Estimates for ideal, clean interfaces

With ML-r²SCAN+rVV10, we obtain for Zr5Ge3(10-10) [P63/mcm] deposited on NbAu2(11-20) [P6/mmm] a W_sep of 4.17 J m-2.
Calculations on AlF3(01-12) [R-3c] deposited on Ag2BaGeS4(001) [I-42m] with ML-r²SCAN+rVV10 yield a W_sep of 0.86 J m-2.
Calculations on Mo2GaC(10-10) [P63/mmc] deposited on MgAu(110) [Pm-3m] with ML-r²SCAN+rVV10 yield a W_sep of 1.5 J m-2.
With ML-r²SCAN+rVV10, we obtain for PdGa(100) [P213] deposited on Ca4Bi2O(001) [I4/mmm] (remark: this method failed a lab check: work of separation) a W_sep of 1.53 J m-2.
With ML-r²SCAN+rVV10, we obtain for Pnma Ru2Si(001) on Pnna GeAsSe(001) (remark: this method failed a lab check: work of separation) a W_sep of 1.47 J m-2.
With ML-r²SCAN+rVV10, we obtain for Fm-3m BaF2(110) on R-3m KPrS2(10-14) a W_sep of 0.63 J m-2.
Calculations on Nb5Si3(110) [I4/mcm] deposited on Pb(100) [Fm-3m] with ML-r²SCAN+rVV10 yield a W_sep of 2.37 J m-2.
With ML-r²SCAN+rVV10, we obtain for the Cr(110)/MoC(10−10) (tungsten carbide structure) interface (remark: this method has passed no lab check, and failed one on pairs that react) a W_sep of 5.3 J m-2.
Calculations on YSi(001) [Cmcm] deposited on ZrSi(111) [Cmcm] with ML-r²SCAN+rVV10 yield a W_sep of 1.94 J m-2.
Calculations on TbMg(100) [Pm-3m] deposited on SiS2(010) [Ibam] with ML-r²SCAN+rVV10 (remark: this method failed a lab check: work of separation) yield a W_sep of 2.35 J m-2.
With ML-r²SCAN+rVV10, we obtain for VB2(10-11) [P6/mmm] deposited on TlAgTe(100) [Pnma] (remark: this method failed a lab check: work of separation) a W_sep of 0.8 J m-2.
Calculations on Pm-3m Pd3Sn(110) on P63/mmc InGaO3(11-20) with ML-r²SCAN+rVV10 (remark: this method failed a lab check: work of separation) yield a W_sep of 1.67 J m-2.
With ML-r²SCAN+rVV10, we obtain for Fm-3m Ag(111) on I-42d SiO2(001) (remark: this method failed a lab check: work of separation) a W_sep of 1.01 J m-2.
Calculations on ScPt3(111) [Pm-3m] deposited on Co2FeSi(110) [Fm-3m] with ML-r²SCAN+rVV10 yield a W_sep of 3.88 J m-2.
With ML-r²SCAN+rVV10, we obtain for HfIr3(111) [Pm-3m] deposited on NbN(10-10) [P-6m2] a W_sep of 3.19 J m-2.
With ML-r²SCAN+rVV10, we obtain for the Cu3Au(111)/YSi(010) (CrB structure) interface (remark: this method has passed no lab check, and failed one on pairs that react) a W_sep of 2.64 J m-2.
Calculations on the Al3Sc(111)/Sr-terminated SrZrO3(010) (orthorhombic perovskite structure) interface with ML-r²SCAN+rVV10 (remark: this method failed a lab check: a work of adhesion's change between two substrates) yield a W_sep of 1.07 J m-2.
With ML-r²SCAN+rVV10, we obtain for HfTe2(0001) [P-3m1] deposited on NaHoS2(10-11) [R-3m] (remark: this method failed a lab check: work of separation) a W_sep of 0.24 J m-2.
With ML-r²SCAN+rVV10, we obtain for I41md NbP(001) on Pm-3m SmRh(111) a W_sep of 3.6 J m-2.
With ML-r²SCAN+rVV10, we obtain for NdPt2(110) [Fd-3m] deposited on Rh(100) [Fm-3m] a W_sep of 4 J m-2.
With ML-r²SCAN+rVV10, we obtain for Nb2GaC(0001) [P63/mmc] deposited on GeO2(100) [P42/mnm] (remark: this method failed a lab check: work of separation) a W_sep of 4.1 J m-2.
With ML-r²SCAN+rVV10, we obtain for CuAu(101) [P4/mmm] deposited on HfN(100) [Fm-3m] a W_sep of 2.45 J m-2.
Calculations on Cu3Ge(100) [Pmmn] deposited on PbI2(0001) [P63mc] with ML-r²SCAN+rVV10 (remark: this method failed a lab check: work of separation) yield a W_sep of 0.32 J m-2.
With ML-r²SCAN+rVV10, we obtain for SrPd5(11-21) [P6/mmm] deposited on Sr2ZnN2(110) [I4/mmm] (remark: this method failed a lab check: work of separation) a W_sep of 1.62 J m-2.